Machine-learning estimates, not calculations

{"formula": "Pm-3m Ti3InN(111) on P63mc InN(0001)A", "xc": "ML-estimated r2SCAN+rVV10", "remark": "this method failed a lab check: work of separation", "work of separation per unit area [J m-2]": 3.81}
{"formula": "Fm-3m ZrB12(111) on Pm-3m PrCd(100)", "xc": "ML-estimated r2SCAN+rVV10", "work of separation per unit area [J m-2]": 3.91}